Crystal & Space group & Method & Predicted band gap Eg [eV] \\
\hline
tetragonal Ca2Cu4Ga3Si & P-4m2 & ML-r²SCAN & 0.00 \\